Compound	Method	Remark	Effective workfunction Φ<sub>eff</sub> [eV]
Mo3Ta on amorphous Al2O3 with 2 O/nm² between them	ML-DFT-r2SCAN	a learned potential made the glass; this method failed a lab check	4.1
crystalline Hf3NbMg4 on amorphous HfO2	ML-DFT-r2SCAN	a learned potential made the glass; this method failed a lab check	3.4
Pt<sub>3</sub>V–a-HfSiO<sub>4</sub> interface	ML-DFT-r2SCAN	a learned potential made the glass; this method failed a lab check	5.1
crystalline Ru<sub>3</sub>NbN<sub>4</sub>–a-ZrO<sub>2</sub> interface	ML-DFT-r2SCAN	a learned potential made the glass; this method failed a lab check	4.1
crystalline ZnAuN<sub>2</sub>–a-ZrO<sub>2</sub> interface	ML-DFT-r2SCAN	a learned potential made the glass; this method failed a lab check	4.3
crystalline W<sub>3</sub>Mg–a-ZrO<sub>2</sub> interface, interfacial oxygen 2 nm⁻²	ML-DFT-r2SCAN	a learned potential made the glass; this method failed a lab check	3.8
Sn<sub>3</sub>Pt–a-ZrO<sub>2</sub> interface, interfacial oxygen 4.5 nm⁻²	ML-DFT-r2SCAN	a learned potential made the glass; this method failed a lab check	4.7
largely disordered CaNb–a-HfO<sub>2</sub> interface, interfacial oxygen 2 nm⁻²	ML-DFT-r2SCAN	a learned potential made the glass; this method failed a lab check	3.3
crystalline IrWN<sub>2</sub>–a-ZrO<sub>2</sub> interface	ML-DFT-r2SCAN	a learned potential made the glass; this method failed a lab check	4.5
crystalline TaNb–a-ZrO<sub>2</sub> interface	ML-DFT-r2SCAN	a learned potential made the glass; this method failed a lab check	3.6
crystalline Nb<sub>3</sub>MoN<sub>4</sub>–a-HfSiO<sub>4</sub> interface, interfacial oxygen 4.5 nm⁻²	ML-DFT-r2SCAN	a learned potential made the glass; this method failed a lab check	5.2
AuIr–a-SiO<sub>2</sub> interface	ML-DFT-r2SCAN	a learned potential made the glass; this method failed a lab check	4.8
CaIr–a-SiO<sub>2</sub> interface	ML-DFT-r2SCAN	a learned potential made the glass; this method failed a lab check	3.0
crystalline Zn–a-Al<sub>2</sub>O<sub>3</sub> interface, interfacial oxygen 4.5 nm⁻²	ML-DFT-r2SCAN	a learned potential made the glass; this method failed a lab check	4.7
crystalline WZrC<sub>2</sub>–a-Al<sub>2</sub>O<sub>3</sub> interface	ML-DFT-r2SCAN	a learned potential made the glass; this method failed a lab check	3.9
largely disordered CaCr–a-Al<sub>2</sub>O<sub>3</sub> interface, interfacial oxygen 2 nm⁻²	ML-DFT-r2SCAN	a learned potential made the glass; this method failed a lab check	3.2
largely disordered TlSr on amorphous Al2O3 with 2 O/nm² between them	ML-DFT-r2SCAN	a learned potential made the glass; this method failed a lab check	3.4
IrCa–a-Al<sub>2</sub>O<sub>3</sub> interface	ML-DFT-r2SCAN	a learned potential made the glass; this method failed a lab check	3.3
LuMo on amorphous HfO2	ML-DFT-r2SCAN	a learned potential made the glass; this method failed a lab check	3.3
crystalline Zr3Ni on amorphous Al2O3	ML-DFT-r2SCAN	a learned potential made the glass; this method failed a lab check	3.6
Ca<sub>3</sub>Pb–a-ZrO<sub>2</sub> interface	ML-DFT-r2SCAN	a learned potential made the glass; this method failed a lab check	3.5
Ti3Cu on amorphous Al2O3	ML-DFT-r2SCAN	a learned potential made the glass; this method failed a lab check	3.8
largely disordered CaCr on amorphous ZrO2	ML-DFT-r2SCAN	a learned potential made the glass; this method failed a lab check	3.5
Zr<sub>3</sub>W–a-Al<sub>2</sub>O<sub>3</sub> interface, interfacial oxygen 4.5 nm⁻²	ML-DFT-r2SCAN	a learned potential made the glass; this method failed a lab check	3.6